Rough figures, taken from calculations and perturbed at random

According to approximate HSE06, manganese hopping between interstitial positions in alumina (C2/m, no. 12) (θ-phase, charge state 0, unpaired electrons: 3) has a migration barrier along [0 1 0] of 0.22 eV.

According to approximate HSE06, Si migration by the vacancy mechanism in In2O3 (Ia-3) (bixbyite, on In's site, paired with a vacancy of In, charge -2) has a ΔEm for 3D migration of 2.06 eV.

According to approximate HSE06, an aluminum atom occupying a magnesium lattice site paired with a boron atom occupying a magnesium lattice site in magnesium oxide (remark: Al_Mg–B_Mg can rearrange into a lower defect) has a binding energy Eb (positive if bound) for neutral defects of 0.89 eV.

According to approximate r2SCAN, copper hopping between interstitial positions in tin dioxide (P42/mnm, no. 136) (rutile, charge state +2, unpaired electrons: 1) has a migration barrier along [0 0 1] of 0.05 eV.

According to approximate HSE06, Ga on As's site next to interstitial H in zinc-blende GaAs (F-43m) has an acceptor ionization energy (0/−1) of 0.31 eV.

According to approximate HSE06, an aluminum atom occupying a hafnium lattice site paired with lithium at an interstitial site in m-hafnium oxide has a binding energy Eb (positive if bound) for Al_Hf (q = 0) + Li_i (q = +1) → (Al_Hf-Li_i) (q = +1) of 1.07 eV.

At the approximate HSE06 level, As on Te's site next to As on Te's site in zinc-blende CdTe (F-43m) (remark: the host may rearrange around As_Te(+1)) shows a binding energy Eb (positive if bound) for As_Te (q = +1) + As_Te (q = +1) → (As_Te-As_Te) (q = +2) of 0.79 eV.

According to approximate HSE06, a nitrogen substitutional paired with an oxygen substitutional in carbon (Fd-3m, no. 227) has a binding energy Eb (positive if bound) for N_C (q = 0) + O_C (q = -1) → (N_C-O_C) (q = -1) of 4.02 eV.